| formula | space group | case | method | workfunction [eV] |
|---|---|---|---|---|
| Mg3Pd4Sb | R-3m | (0001) surface | ML-DFT (r2SCAN) | 4.73 |